Estimates for ideal, clean interfaces

orthorhombic CoB (001) deposited on tetragonal InBi (001) | ML-predicted r2SCAN+rVV10 | W_sep 1.35 J m⁻²
hexagonal AlB2 (10-11) deposited on hexagonal Co (10-10) | ML-predicted r2SCAN+rVV10 | W_sep 4.2 J m⁻²
cubic MgRh2O4 (110) deposited on orthorhombic BiInO3 (010) | ML-predicted r2SCAN+rVV10 | W_sep 2.73 J m⁻²
Pm-3m CoAl(100) on P63/mmc NiAs(10-11) | ML-predicted r2SCAN+rVV10 | W_sep 4.33 J m⁻²
cubic LuS (100) deposited on tetragonal CdZnTe2 (100) [zincblende (110)] | ML-predicted r2SCAN+rVV10 (remark: this method failed a lab check: work of separation) | W_sep 0.68 J m⁻²
Pm-3n Cr3Si(100) on P4/nmm ThOTe(001) | ML-predicted r2SCAN+rVV10 (remark: this method failed a lab check: work of separation) | W_sep 1.07 J m⁻²
cubic LuMg (100) deposited on tetragonal PdHg (110) | ML-predicted r2SCAN+rVV10 | W_sep 2.94 J m⁻²
hexagonal NiAs (10-10) deposited on orthorhombic Y4C5 (010) | ML-predicted r2SCAN+rVV10 | W_sep 2.55 J m⁻²